Estimates for ideal, clean interfaces

| Crystal | Theory | Work of separation [J/m²] |
|---|---|---|
| double perovskite Ca<sub>3</sub>WO<sub>6</sub>(010)/cubic CoAl<sub>2</sub>O<sub>4</sub>(110) stack | ML-r²SCAN+rVV10 | 2.8 |